Estimates, from a fitted model

Columns: ML-estimated E_g [electron-volts]; ML-estimated bulk modulus [GPa]; ML-estimated thermal conductivity κ [W/(m K)]; ML-estimated static dielectric constant; ML-estimated melting point [kelvin]
KAs5O8: 3.81, 24, 2.06, 8.4, 748
Ba0.8Sr1.2NbGaO6: 3.73, 160, 2.60, 27.4, 1993
RbPb2Br0.85Cl4.15: 4.15, 19, 0.392, 23.4, 746
TlFeSeBr: 1.46, 25, 1.07, 16.0, 883
LaMg3P3 (lanthanum magnesium phosphide): 1.12, 59, 3.38, 19.3, 1694
AgZn1.96Cd0.04InTe4: 1.26, 41, 1.79, 10.7, 1158
Fe0.7Ga0.3F3 (iron gallium fluoride): 4.01, 35, 4.18, 7.5, 971
P21/c Cs2SnBa0.12P1.88Se6: 2.06, 15, 0.474, 11.3, 857
CsInSnSe4 (cesium indium tin selenide): 2.14, 16, 0.69, 8.9, 1016
Ba3Yb2P3.95As0.05O16: 3.76, 80, 2.74, 10.5, 1794
RbAu0.6Ca0.4I3 (rubidium gold calcium iodide): 1.88, 14, 0.329, 8.5, 697
SnInAgSe4 (tin indium silver selenide): 1.24, 30, 0.86, 11.3, 997
Ba4InAgO6 (barium indium silver oxide): 3.00, 90, 1.12, 17.3, 1661
NaBr0.95N0.05O3: 5.39, 28, 1.41, 6.2, 615
K6Fe3H66C24Cl17O3: 3.63, 12, 1.54, 3.96, 384
R-3 Sb0.92Bi0.08Br3: 2.74, 11, 0.424, 12.1, 443
Dy4Zr(SeO)4: 1.22, 100, 1.70, 22.6, 2055
Sr3Sc2Cu2S1.88Se0.12O5: 3.10, 100, 2.24, 18.4, 1833
BaSiSeO6: 5.26, 90, 3.65, 8.7, 1429
C2/c AgHgSbO3: 2.31, 45, 0.94, 12.4, 847
Pb0.5Sr0.5Se (lead strontium selenide): 1.47, 45, 1.04, 33.9, 1490
Na4Zr3Mo2Se2O20: 3.52, 58, 1.71, 11.5, 1220
LaMg2H7Mn: 1.73, 58, 2.52, 13.9, 1135
Ba2NiSeO6: 3.24, 90, 2.48, 12.1, 1639